Estimates from a network trained on simulations for possibly hypothetical materials:

- CdP2(100) on a SrSnO3(010) substrate, lattice match 2: ML-r2SCAN+rVV10 (remark: this method failed a lab check) work of separation per unit area 1.17 J/m²